| formula | symmetry | functional | vibrational part of the static dielectric constant |
|---|---|---|---|
| ordered SiTeSe2.625S0.375 | No. 1 | ML-r²SCAN and r²SCAN+rVV10 | 2.9 |
| KClO3 | R3m | ML-DFT (r2SCAN) | 3.1 |